Output of a DFT surrogate for possibly hypothetical materials.

Formula, Space group, Theory, Result
lanthanum gallium iron oxide (La8GaFe7O24), "R-3, No. 148", ML-HSE06, estimated electronic band gap 3.45 eV
ordered Si0.6Sn0.4O2, "Cmm2, No. 35", ML-r2SCANh, high-frequency dielectric constant 3.36